Rough figures, taken from calculations and perturbed at random.

For a system consisting of F dissolved in Co (hcp) at 550 K, the approximate r2SCAN meta-GGA grain boundary segregation energy for the lowest-energy site is about -0.79 eV.
Next is Cd solute in Ti at 900 K, where approximate r2SCAN meta-GGA puts the grain boundary segregation energy for the lowest-energy site at about -0.12 eV.
As for B solute in Ta at 550 K, the grain boundary segregation energy for the lowest-energy site with approximate r2SCAN meta-GGA comes out at about -2.73 eV.
For the grain boundary segregation energy for the lowest-energy site of Te in Ni at 800 K, approximate r2SCAN meta-GGA yields about -0.95 eV.
Within approximate r2SCAN meta-GGA, the grain boundary segregation energy for the lowest-energy site for Ca in Mo at 550 K comes to about -1.72 eV.
The table lists the approximate r2SCAN meta-GGA grain boundary segregation energy for the lowest-energy site for La solute in Ta at 650 K as about -1.30 eV.
With the approximate r2SCAN meta-GGA functional, the grain boundary segregation energy for the lowest-energy site for Au solute in Al at 750 K works out to about -0.73 eV.
The predicted grain boundary segregation energy for the lowest-energy site for Mo solute in Cu at 750 K, using approximate r2SCAN meta-GGA, is -0.7 eV.
In this work, the grain boundary segregation energy for the lowest-energy site for Rh solute in Ag at 900 K at the approximate r2SCAN meta-GGA level is 0.10 eV.
[approximate r2SCAN meta-GGA] The grain boundary segregation energy for the lowest-energy site for Se solute in Ru at 550 K is about -1.3 eV.
For Ag solute in Ir at 850 K, approximate r2SCAN meta-GGA gives the grain boundary segregation energy for the lowest-energy site as about -1.24 eV.
The entry for Al solute in Cu at 850 K records the approximate r2SCAN meta-GGA grain boundary segregation energy for the lowest-energy site as about -0.4 eV.
